ML-r²SCAN gives Cs3KLi2(PO4)2 (space group P1) a direction-averaged coefficient of linear thermal expansion (CLTE) at 300 K of 22.9 10⁻⁶/K.